{"compound": "Mn3Si4", "space_group": "Cmcm", "method": "ML-r²SCAN", "ΔE_f [eV atom⁻¹]": -0.15}
{"compound": "Zr3UTa6N12", "space_group": "I212121, No. 24", "method": "ML-r²SCAN", "ΔE_f [eV atom⁻¹]": -1.48}
{"compound": "TlTbSe2", "space_group": "R-3m, No. 166", "method": "ML-rev-vdW-DF2", "ΔE_f [eV atom⁻¹]": -1.44}
{"compound": "Al4ZnCu2W", "space_group": "Cmmm, No. 65", "method": "ML-r²SCAN", "ΔE_f [eV atom⁻¹]": -0.11}
{"compound": "ZnTe2", "space_group": "Pbca", "method": "ML-r²SCAN+rVV10", "ΔE_f [eV atom⁻¹]": -0.26}
{"compound": "CuBi2O4", "space_group": "I4/mmm", "method": "ML-r²SCAN+rVV10", "ΔE_f [eV atom⁻¹]": -1.07}
{"compound": "Ca3Ni2Si7", "space_group": "Cmmm, No. 65", "method": "ML-r²SCAN", "ΔE_f [eV atom⁻¹]": -0.45}
{"compound": "U4Nb3Se13", "space_group": "R-3m, No. 166", "method": "ML-r²SCAN+rVV10", "ΔE_f [eV atom⁻¹]": -1.27}
{"compound": "HgRhIO6", "space_group": "P-31c, No. 163", "method": "ML-r²SCAN", "ΔE_f [eV atom⁻¹]": -0.52}
{"compound": "Y3AuAl2", "space_group": "P4/mmm, No. 123", "method": "ML-r²SCAN", "ΔE_f [eV atom⁻¹]": -0.58}
{"compound": "Gd4Al3Pt12", "space_group": "I-4m2", "method": "ML-r²SCAN", "ΔE_f [eV atom⁻¹]": -1.13}
{"compound": "Na8Y3Ca3CuP3N12", "space_group": "P21, No. 4", "method": "ML-HSE06", "ΔE_f [eV atom⁻¹]": -0.76}